# Predictions of a model fitted to DFT for known or invented materials (not calculations)

ML-DFT-r2SCAN predicts that Pt₃Sn/SiGe (100) has an interfacial energy per unit area (γ_int) of -0.9 J/m2.
ML-DFT-r2SCAN predicts that monoclinic LaCu₅Si (space group P2₁/m, no. 11) has an unscreened plasma frequency of 3.8 eV.
ML-r2SCAN with HSE06 band edges predicts that substitutional Dy on the La site in rhombohedral La₃IrO₆ (space group R3̄, no. 148) (under the most favorable growth conditions for the defect) (remark: further charges may be stable) has a formation energy for EF in the middle of the band gap of 0.0 eV.
ML-r2SCAN+rVV10 with HSE06 band edges predicts that CoAl (110) on Ta₃N₅ (110) has a φBn of 0.4 eV.